Estimates for ideal, clean interfaces

Q: What does estimated r2SCAN+rVV10 give for Im$\bar{3}$m Cr(100) on P$\bar{6}$m2 WC(10$\bar{1}$0)?
A: The work of separation is 4.86 J/m².

Q: What does estimated r2SCAN+rVV10 give for Fm$\bar{3}$m PtIn$_{2}$(111) on F$\bar{4}$3m AlAs(111)A (remark: this method failed a lab check: work of separation)?
A: The work of separation is 1.35 J/m².

Q: What does estimated r2SCAN+rVV10 give for P-43m Cu3TaS4(110) on F-43m GaN(110)?
A: The work of separation is 1.06 J/m².

Task: estimate the estimated r2SCAN+rVV10 result for P3$_{1}$12 V$_{6}$C$_{5}$(0001) on P6$_{3}$/mmc Pm(0001).
Answer: work of separation 3.95 J/m²